Estimates for ideal, clean interfaces

## Ni(001) deposited on B-ended AlB$_2$(0001) (aluminium diboride structure)
estimated r2SCAN+rVV10 results
remark: this method has passed no lab check, and failed one on pairs that react
interfacial cleavage energy: 4.36 J/m²

## rock-salt GdSb(100)/cubic LaPb$_3$(100)
estimated r2SCAN+rVV10 results
work of separation (WoS): 1.21 J/m²

## C40 TaGe$_2$(0001)/hexagonal SrCuAs(11-20)
estimated r2SCAN+rVV10 results
remark: this method failed a lab check: work of separation
work of separation (WoS): 1.77 J/m²

## Na(110) on B-ended NbB2(0001) (aluminium diboride structure)
estimated r2SCAN+rVV10 results
remark: this method has passed no lab check, and failed one on pairs that react
interfacial cleavage energy: 1.94 J/m²

## rock-salt ThP(100)/bcc Mo(100)
estimated r2SCAN+rVV10 results
work of separation (WoS): 3.07 J/m²

## Pm-3m LuMg(111) on P-62m TaN(10-10)
estimated r2SCAN+rVV10 results
work of separation (WoS): 3.77 J/m²

## hexagonal Hf(0001)/InSe(0001) (P6$_3$/mmc)
estimated r2SCAN+rVV10 results
remark: this method failed a lab check: work of separation
work of separation (WoS): 1.84 J/m²

## tetragonal TaP(103)/hexagonal Cd(10-11)
estimated r2SCAN+rVV10 results
work of separation (WoS): 1.4 J/m²

## Fm-3m VN(100) on P3m1 CuScS2(11-20)
estimated r2SCAN+rVV10 results
remark: this method failed a lab check: work of separation
work of separation (WoS): 0.86 J/m²

## P42/mnm GeO2(100) on P-3m1 MgAl2C2(0001)
estimated r2SCAN+rVV10 results
work of separation (WoS): 1.25 J/m²

## Heusler Co$_2$FeSi(110)/perovskite NdScO$_3$(100)
estimated r2SCAN+rVV10 results
remark: this method failed a lab check: work of separation
work of separation (WoS): 1.99 J/m²

## bcc V(110)/cubic ScB$_{12}$(100)
estimated r2SCAN+rVV10 results
work of separation (WoS): 5.42 J/m²

## Ir(001) on LaScO3(010) (orthorhombic perovskite structure)
estimated r2SCAN+rVV10 results
remark: this method failed a lab check: a work of adhesion's change between two substrates
interfacial cleavage energy: 1.61 J/m²

## Cr(110) deposited on LaPO$_4$(010) (monazite structure)
estimated r2SCAN+rVV10 results
remark: this method failed a lab check: a work of adhesion's change between two substrates
interfacial cleavage energy: 0.84 J/m²

## Pbcn W2C(101) on P-6m2 MoP(10-11)
estimated r2SCAN+rVV10 results
work of separation (WoS): 4.15 J/m²

## F-43m ZnS(110) on R-3m Sr3P2O8(01-12)
estimated r2SCAN+rVV10 results
work of separation (WoS): 1.11 J/m²

## cubic NiAl(110)/cubic NaBr(100)
estimated r2SCAN+rVV10 results
remark: this method failed a lab check: work of separation
work of separation (WoS): 0.34 J/m²

## cubic TaC(100)/trigonal MgBe$_2$N$_2$(10-11)
estimated r2SCAN+rVV10 results
remark: this method failed a lab check: work of separation
work of separation (WoS): 0.72 J/m²

## monoclinic TaSe$_3$(10-2)/fcc Pb(110)
estimated r2SCAN+rVV10 results
work of separation (WoS): 0.7 J/m²

## K(110) deposited on B-ended NbB$_2$(0001) (aluminium diboride structure)
estimated r2SCAN+rVV10 results
remark: this method has passed no lab check, and failed one on pairs that react
interfacial cleavage energy: 1.54 J/m²

## cubic PtAl(111)/hexagonal BN(0001)
estimated r2SCAN+rVV10 results
remark: this method failed a lab check: work of separation
work of separation (WoS): 0.58 J/m²

## monoclinic Pd$_7$Se$_2$(100)/pyroxene-type BiGaO$_3$(100)
estimated r2SCAN+rVV10 results
remark: this method failed a lab check: work of separation
work of separation (WoS): 1.16 J/m²

## rhombohedral PdCoO$_2$(01-12)/cubic TiPtSn(110)
estimated r2SCAN+rVV10 results
remark: this method failed a lab check: work of separation
work of separation (WoS): 3.15 J/m²

## orthorhombic Ca$_2$Si(001)/cubic LaN(100)
estimated r2SCAN+rVV10 results
work of separation (WoS): 0.83 J/m²

## Fm-3m Pd(110) on P3121 GaPO4(10-12)
estimated r2SCAN+rVV10 results
remark: this method failed a lab check: work of separation
work of separation (WoS): 1.55 J/m²

## orthorhombic FeP$_2$(101)/rock-salt LiF(100)
estimated r2SCAN+rVV10 results
work of separation (WoS): 0.36 J/m²

## P4/nmm ZrSiSe(001) on Fm-3m ErAs(100)
estimated r2SCAN+rVV10 results
work of separation (WoS): 0.57 J/m²

## rock-salt HoS(100)/fcc Co(100)
estimated r2SCAN+rVV10 results
work of separation (WoS): 2.11 J/m²

## B2 TiRe(110)/cubic LaMg$_2$(110)
estimated r2SCAN+rVV10 results
work of separation (WoS): 3 J/m²

## CuAu(101) on B-ended ZrB2(0001) (aluminium diboride structure)
estimated r2SCAN+rVV10 results
remark: this method has passed no lab check, and failed one on pairs that react
interfacial cleavage energy: 3.39 J/m²

## hexagonal V$_2$AlC(10-10)/tetragonal Sn(101)
estimated r2SCAN+rVV10 results
work of separation (WoS): 1.76 J/m²

## cubic RuAl(110)/tetragonal MnAl(201)
estimated r2SCAN+rVV10 results
work of separation (WoS): 3.51 J/m²